Estimated by a model fitted to DFT

Crystal; Symmetry; System; Method; Remark; Result
cubic diamond (C); -; (N(i) + Ge(C)) complex; estimated HSE06 hybrid DFT; -; Eb (Ge(C)^{0} + N(i)^{-} → (Ge(C)-N(i))^{-}, positive = bound) 0.27 eV
α-quartz GeO2; -; (Fe(i) + Sr(Ge)) complex; surrogate HSE06 hybrid DFT; -; Eb (Sr(Ge)^{2-} + Fe(i)^{+} → (Sr(Ge)-Fe(i))^{-}, positive = bound) 2.21 eV
Si; -; (Co(i) + C(i)) complex; ML-estimated HSE06 hybrid DFT; -; Eb (EF at midgap, positive = bound) 1.04 eV
θ-Al2O3; C2/m; N on O's site next to Nb on Al's site; ML-predicted HSE06 hybrid DFT; -; Eb (N(O)^{+} + Nb(Al)^{2+} → (N(O)-Nb(Al))^{3+}, positive = bound) -1.01 eV
m-HfO2; -; (P(Hf) + I(O)) complex; ML-predicted HSE06 hybrid DFT; shallow levels aren't counted; ε(0/2−) − Ev 4.66 eV
monoclinic ZrO2; -; (Na(i) + C(i)) complex; surrogate HSE06 hybrid DFT; -; Eb (neutral pair from neutral constituents, positive = bound) 2.08 eV
AlN; -; (v(Al) + Br(N)) complex; surrogate HSE06 hybrid DFT; -; Eb (Br(N)^{+} + v(Al)^{3-} → (Br(N)-v(Al))^{2-}, positive = bound) 3.95 eV
InGaZnO4; P2/m; Nb on In's site next to Ti on In's site, an ordered alloy; ML-HSE06 hybrid DFT; -; Eb (EF at the CBM, positive = bound) -0.4 eV